At the ML-r2SCAN meta-GGA level, CaIn2SiN4 (P21) shows a magnetic moment of 0.000 μB per atom.